ML estimates for materials that may not exist (not calculations)

tetragonal Au6Sn4In4MgY3 (space group I4/mmm) | ML-r2SCAN meta-GGA | cohesive energy: 3.7 eV per atom
orthorhombic WNb20Tl4O55 (space group Fdd2) | ML-r2SCAN meta-GGA | cohesive energy: 6.5 eV per atom
orthorhombic RhTbH3 (space group Cmcm) | ML-r2SCAN meta-GGA | cohesive energy: 4.0 eV per atom
hexagonal Zn3Ta2Ti4C4 (space group P-6m2) | ML-r2SCAN meta-GGA | cohesive energy: 6.0 eV per atom